Estimated by a model fitted to DFT

crystal  symmetry  case  functional  remark  result
diamond-cubic Ge  -  Cl interstitial and interstitial Ni on neighbouring sites  surrogate HSE06  -  complex binding energy with E_F at mid-gap 0.26 eV
α-quartz SiO2  -  C_O-Fe_Si complex  ML-predicted HSE06  -  complex binding energy for total charge +1 4.54 eV
wurtzite AlN  P63mc  N interstitial with one As atom in place of a host Al atom as its nearest neighbour  surrogate HSE06  shallow levels aren't counted  transition level above valence band (-1/-3) 5.18 eV
bixbyite In2O3  Ia-3  C at an In site paired with interstitial F  estimated HSE06  -  binding energy (positive if they attract) (between neutral defects) 2.71 eV
wurtzite GaN  -  carbon at a nitrogen site paired with yttrium substituting for gallium  ML-predicted HSE06  -  binding energy of the pair in charge state +5 0.85 eV
crystalline InGaZnO4, with Ga and Zn ordered in rows  -  P_O-W_In pair  ML-HSE06  -  binding energy (positive if they attract) (P_O(+1) + W_In(+3) → P_O–W_In(+4)) -0.25 eV
zinc-blende InP  -  extra, interstitial F atom paired with interstitial N  ML-estimated HSE06  shallow levels aren't counted  transition level above valence band (+2/0) 0.04 eV
alpha-Al2O3  R-3c  first-neighbour pair formed by the Re_Al substitutional defect and Mg substituting for Al  ML-predicted HSE06  shallow levels aren't counted  transition level above valence band (+3/+2) 1.21 eV
HfZrO4  Pc  Na on Hf's site next to a vacancy of Zr, an ordered alloy  ML-predicted HSE06  shallow levels aren't counted  transition level above valence band (-2/-3) 1.83 eV
zinc-blende AlAs  F-43m  F_As-Re_Al complex  ML-HSE06  -  binding energy (positive if they attract) (F_As(-2) + Re_Al(0) → F_As–Re_Al(-2)) 1.14 eV
zinc-blende GaAs  -  nearest-neighbour configuration of Nb substituting for Ga and the Ga-on-As substitution  surrogate HSE06  shallow levels aren't counted  E(-1/-2) − E_VBM 1.29 eV
rutile SnO2  -  nearest-neighbor pair of a F interstitial and a Ta atom occupying a Sn site  ML-estimated HSE06  -  binding energy for E_F pinned at the valence band's top 0.05 eV
zircon-type HfSiO4  -  Sc on Hf's site next to Zr on Hf's site  surrogate HSE06  shallow levels aren't counted  transition level above valence band (-1/-2) 6.43 eV
beta-Ga2O3  C2/m  interstitial O next to interstitial vanadium (V, which isn't a vacancy)  ML-estimated HSE  -  binding energy (positive if they attract) (O_i(0) + vanadium_i(+3) → O_i–vanadium_i(+3)) 0.54 eV
zircon-type ZrSiO4  -  Ga_Si-Hf_Zr pair  surrogate HSE06  shallow levels aren't counted  CBM-referenced depth of ε(+1/0) 6.22 eV
silicon  -  single Li interstitial in the first coordination shell of one H atom in an interstitial position  surrogate HSE06  -  binding energy with pair and constituents neutral 1.59 eV
CaF2  Fm-3m  Se_i with charge -2, fluorite-type  ML-HSE06  -  kinetic barrier to long-range diffusion 0.96 eV
orthorhombic Si2N2O  -  N on O's site next to Nb on Si's site  estimated HSE06  -  binding energy (positive if they attract) (Fermi level at mid-gap) 1.47 eV
SiGe, ordered as zinc blende (the real alloy is random)  -  Be at a Ge site next to a Fe_i interstitial  ML-predicted HSE06  -  defect-pair binding energy for Be_Ge(-2) + Fe_i(+1) + h⁺ → Be_Ge–Fe_i(0) 1.19 eV
β-Si3N4  -  Li_Si-Li_Si complex  ML-estimated HSE06  -  Fermi-level-dependent binding energy at the conduction band's bottom -3.25 eV
3C-SiC  -  Ga_Si-Sn_Si pair  ML-predicted HSE06  -  pair binding energy (Ga_Si(-1) + Sn_Si(0) → Ga_Si–Sn_Si(-1)) -0.08 eV
MgO  Fm-3m  Nb on Mg's site next to Sc on Mg's site  ML-estimated HSE06  -  pair binding energy at total charge +3 -0.76 eV
diamond  -  Fe on interstitial sites carrying total charge +2  ML-predicted r2SCAN  -  migration barrier 2.18 eV
2H-WS2  P63/mmc  Nb substituting for W as a nearest neighbour of the Na_W substitutional defect  ML-estimated HSE06  -  fixed-charge binding energy for Na_W(-1) + Nb_W(-1) + h⁺ → Na_W–Nb_W(-1) 0.23 eV
monoclinic ZrO2  P21/c  nearest-neighbour configuration of Fe on the Zr sublattice and Sc substituting for Zr  ML-estimated HSE06  shallow levels aren't counted  position of the +2/+1 level above the VBM 0.22 eV
cuprite Cu2O  -  C_O substitutional defect paired with an extra Co atom between lattice sites at nearest-neighbour distance  estimated HSE06  -  binding energy (positive if they attract) (C_O(0) + Co_i(+2) → C_O–Co_i(+2)) 1.23 eV
zinc-blende ZnTe  -  Ga interstitial in the 0 charge state  estimated r2SCAN  -  activation energy for migration 0.91 eV
polar orthorhombic HfO2  -  Lu on Hf's site next to Sc on Hf's site  ML-HSE06  -  binding energy (positive if they attract) (between neutral defects) 0.83 eV
zinc-blende GaP  F-43m  Zn on the Ga sublattice and Se on the P sublattice side by side  ML-predicted HSE06  -  charge-neutral pair binding energy 2.82 eV
wurtzite BeO  -  W_i with charge +4  ML-estimated HSE06  -  migration barrier 2.85 eV
zinc-blende GaSb  -  Se_Sb-Cu_i pair  surrogate HSE06  -  binding energy (Fermi level at the conduction band's bottom) 0.21 eV
tetragonal SrTiO3  -  Cl substituting for O paired with a Cl interstitial  ML-estimated HSE06  -  binding energy, neutral complex from neutral partners 0.9 eV